formula; method; conduction offset (film less substrate) [eV]
F-43m GaN(110) on Fm-3m PbS(110); ML-r2SCAN+rVV10 with HSE06 band edges; 1.22
P21/m ZrSe3(001) on P63mc MgTe(11-20); ML-r2SCAN+rVV10 with HSE06 band edges; -2.34
zinc pyrovanadate (021) [C2/m]/scandium(III) telluride (001) [Fddd] heterointerface; ML-r2SCAN+rVV10 with HSE06 band edges; -0.39
I4/mmm Ba2PbO4(001) on R-3c Cr2O3(0001); ML-r2SCAN+rVV10 with HSE06 band edges; -2.41
MgAl2C2(10-11) [P-3m1]/BaSiN2(010) [Cmce] heterointerface; ML-r2SCAN+rVV10 with HSE06 band edges; -0.84
molybdenum ditelluride (0001) [P63/mmc]/Cs2PtC2(11-20) [P-3m1] heterointerface; ML-r2SCAN+rVV10 with HSE06 band edges; -1.14
P42/mnm MgF2(101) on Fm-3m CaO(100); ML-r2SCAN+rVV10 with HSE06 band edges; 0.10
Ga2AsP(100) [P-4m2] [zincblende (110)]/strontium cyanamide (01-12) [R-3m] heterointerface; ML-r2SCAN+rVV10 with HSE06 band edges; -0.50